Machine-learning estimates, not calculations

ML-estimated HSE run on monoclinic hafnium oxide, O interstitial adjacent to a P atom occupying a Hf lattice site (O_i–P_Hf) (remark: shallow levels aren't counted) finished: transition level ε(3-/5-) measured from the VBM = 5.57 eV
ML-HSE run on 4H-silicon carbide (space group #186), Au atom occupying a C lattice site adjacent to an Al atom occupying a Si lattice site (Au_C–Al_Si) finished: pairing energy for Fermi level at the valence band maximum (energy released on pairing) = 1.47 eV